ML-r²SCAN gives the strontium nickel copper phosphide Sr2NiCuP2 [P-6m2, No. 187] a solar absorptance at zero transmittance of 59 %. ML-r²SCAN predicts that TiTaMnRu [P4mm] has a solar absorptance at zero transmittance of 44 %. ML-r²SCAN gives Hf3Zr4Tc6Ge2Rh7 [P4/nmm, No. 129] a solar absorptance at zero transmittance of 44 %. ML-r²SCAN gives the Sc-Nb-Cu compound ScNb2Cu [I4/mmm, No. 139] a solar absorptance at zero transmittance of 36 %.